Values estimated by a neural network for known or invented materials (not simulated directly)

ML-PBEsol predicts that InGe3N3 in P63mc has a Young's modulus of 110 GPa.
ML-r2SCAN predicts that PdCu8 in I4/mmm has a Young's modulus of 158 GPa.